Surrogate-model predictions for real and hypothetical materials.

ML-r²SCAN+U run on Co2(OLi)3I [C2/m] (remark: without LO-TO splitting) finished: top zone-centre optical mode = 652 cm-1
ML-r²SCAN+U run on K3Mn2F7 [I4/mmm] finished: electron effective mass m* = 0.54 m₀
an ML model of a learned potential run on Si0.93Al0.07O1.738N0.151 glass finished: mass per unit volume = 2.30 g/cm³
ML-r²SCAN with HSE06 band edges run on V/Ga2AsSb (001) stack (remark: this method failed a lab check) finished: electron Schottky barrier = 0.16 eV
ML-HSE06 + SOC run on In0.0625Al0.25Ga0.6875N/InxAl1−xN (x = 0.25) (substrate: In0.125Al0.875N(10−10)) (remark: this method failed a lab check) finished: conduction-band edge of the second layer above that of the first layer = -0.08 eV
ML-r²SCAN run on La3Ru2Pd [Amm2] finished: electron-phonon resistivity at 300 K = 55 μΩ-cm
ML-r²SCAN run on Pr2Ti3O9(100) [Pmmm] finished: γ_surf = 1.14 J/m2
ML-r²SCAN+U run on Bi2BaMnO6 [C2/c] finished: modulus of rigidity = 31.0 GPa
ML-r²SCAN and r²SCAN+rVV10 run on RbInCl2F2 [P4/mmm] finished: electronic part of the relative permittivity (εel) = 2.50
ML-r²SCAN run on LuNb3O6 [P63/mcm] finished: electronic part of the relative permittivity (εel) = 8.8
ML-r²SCAN run on Er4Pt3Cu(104) [Pmm2] finished: γ_surf = 1.23 J/m2
ML-r²SCAN+rVV10 run on La2BiN [R-3m], Vac_N^0, under nitrogen-rich conditions finished: formation energy E_f = 3.57 eV
ML-r²SCAN run on CaSi/In2AsP (110) stack finished: interfacial energy per unit area (γ_int) = -0.52 J/m2
ML-r²SCAN+rVV10 run on La33Ge35S32 glass (remark: a learned potential made the glass) finished: modulus of elasticity = 55 GPa
ML-r²SCAN+U+rVV10 run on Fr4FeMoAsBr15 [P-1] finished: electron effective mass m* = 3.2 m₀
ML-r²SCAN with HSE06 band edges run on ZnBe3Se4 [Pmn21], interstitial Zn, in the growth that favours it most (remark: further charges may be stable) finished: defect formation energy at mid-gap = 3.54 eV
an ML model of a dielectric-dependent hybrid + SOC run on SrZrxSn1−xO3 (x = 0.5)/SrHfxSn1−xO3 (x = 0.5) (substrate: Ba0.5Sr0.5TiO3(001)) (remark: this method failed a lab check) finished: conduction-band edge of the second layer above that of the first layer = 0.10 eV
ML-r²SCAN+rVV10 run on CsTaBr6 [F-43m] finished: effective mass of a hole (m*h) = 1.90 m₀
ML-HSE run on Cu2NiF8(110) [Pbcn], from the bulk band edges finished: valence band maximum below the vacuum level = 10.71 eV
ML-r²SCAN+rVV10 run on BaMgSe2 [C2/c] finished: electron effective mass m* = 0.52 m₀
ML-r²SCAN run on GaAl4 [R-3m] finished: bulk modulus K = 86 GPa
ML-r²SCAN with HSE06 band edges run on YAu/ZnS (001) stack (remark: this method failed a lab check) finished: electron Schottky barrier = 0.72 eV
ML-HSE run on amorphous Mg52Al30Si18 oxide (remark: a learned potential made the glass) finished: estimated bandgap with tail states = 4.95 eV
ML-r²SCAN run on crystalline Tc3Ta on an a-HfO2 substrate (remark: a learned potential made the glass; this method failed a lab check) finished: effective workfunction Φ_eff = 4.12 eV